* Fe2RhBO6 (Pna21), (100) surface, from the bulk band edges: ML-DFT-HSE06 ionization potential (IP) 7.29 eV
* Dy2Ge3CF10 (P-3m1): ML-DFT-r2SCAN (remark: without LO-TO splitting) maximum zone-center phonon frequency (no LO-TO splitting) 885 cm⁻¹
* CuZrSiAs (P4/nmm): ML-r²SCAN+rVV10 predicted band gap 0.00 eV
* ordered MoSe0.5S1.5 (P3m1), niobium substituting for molybdenum, under the most favorable growth conditions for the defect: ML-r²SCAN+rVV10 with HSE06 band edges (remark: further charges may be stable) defect formation enthalpy with the Fermi energy at midgap -0.32 eV
* NbCsCaSe4 (Cmcm): ML-DFT-HSE06 predicted band gap 2.26 eV
* In0.0625Al0.4375Ga0.5N/Al0.5Ga0.5N heterojunction, coherently strained to (0001)-oriented GaN: ML-HSE06+SOC (remark: this method failed a lab check) electron barrier from In0.0625Al0.4375Ga0.5N into Al0.5Ga0.5N 0.28 eV
* BaGe2F6 (P-1), (001) surface, from the bulk band edges: ML-DFT-HSE06 ionization potential (IP) 6.88 eV
* Ga2AuCo3 (I41md): ML-DFT-r2SCAN plasma energy ħω_p 4.76 eV
* ScBO3 (R-3), (01-12) surface: ML-DFT-r2SCAN ionization potential (IP) 6.97 eV
* TiHg2TeS2(100) (Cmc21), from the bulk band edges: ML-DFT-HSE06 ionization potential (IP) 5.50 eV
* AuNaBa4O6 (Cmcm), gold interstitial: ML-DFT-HSE06 (remark: further charges may be stable) (+/0) charge transition level above the VBM 2.38 eV
* Al8Co7Ge8Ir (P4/nmm): ML-DFT-r2SCAN bulk modulus B0 153 GPa
* F-43m CdTe(110) on C2/c LaNbO4(010): ML-r²SCAN+rVV10 with HSE06 band edges hole barrier from CdTe into LaNbO4 2.72 eV
* Re3V2Ge (P63/mmc): ML-DFT-r2SCAN E_form -0.11 eV atom⁻¹
* HfZrLaAlON glass (14.5 at.% Hf, 13.3 at.% Zr, 8.8 at.% La, 3.6 at.% Al, 31.1 at.% O and 28.7 at.% N): ML-r²SCAN with HSE06's shift (remark: a learned potential made the glass; this method failed a lab check) predicted Tauc optical gap 3.20 eV
* GeAlON (Pca21), (010) surface, from the bulk band edges: ML-DFT-HSE06 ionization potential (IP) 5.99 eV
* amorphous Sr0.6Nb0.4O2.2/Si heterojunction: ML-r²SCAN with hybrid band edges (remark: a learned potential made the glass; this method failed a lab check) conduction-band offset ΔEc (Sr0.6Nb0.4O2.2 minus Si) 0.97 eV
* Rb2Se (111) [Fm-3m] on a ZnSb2O6 (101) [P42/mnm] substrate: ML-r²SCAN+rVV10 with HSE06 band edges hole barrier from Rb2Se into ZnSb2O6 2.42 eV
* Cd2Pt2Cs(001) (I4/mmm): ML-r²SCAN+rVV10 E_surf 0.39 J/m^2
* CuCaC (P-1): ML-DFT-r2SCAN predicted band gap 0.00 eV
* InScTe3 (Cmc21), tellurium interstitial, under the most favorable growth conditions for the defect: ML-r²SCAN+rVV10 with HSE06 band edges (remark: further charges may be stable) defect formation enthalpy with the Fermi energy at midgap 1.53 eV
* Hg4Ba (C2/m): ML-DFT-r2SCAN predicted band gap 0.00 eV
* PtAsP (P213): ML-DFT-HSE06 electronic dielectric constant 18.5
* SnAgAcSe3 (P3m1): ML-r²SCAN+rVV10 E_form -1.11 eV atom⁻¹